Estimated by a model fitted to DFT

PaAs (100) covered by PtSn (10-11)
functional: ML-r2SCAN+rVV10
interfacial work of separation: 2.38 J/m2

Zr (0001)/Pd2Si (10−11) interface
functional: ML-r2SCAN+rVV10
remark: this method has passed no lab check, and failed one on pairs that react
interfacial work of separation: 3.79 J/m2

ThN (100) covered by Ti2O3 (0001)
functional: ML-r2SCAN+rVV10
interfacial work of separation: 2.66 J/m2

Ni (111) covered by PdAs2 (111)
functional: ML-r2SCAN+rVV10
interfacial work of separation: 3.16 J/m2